Output of a DFT surrogate for real and hypothetical materials (not calculations).

[ML-DFT-r2SCAN] BaCa₂WN₄ in No. 121: electron effective mass = 0.89 mₑ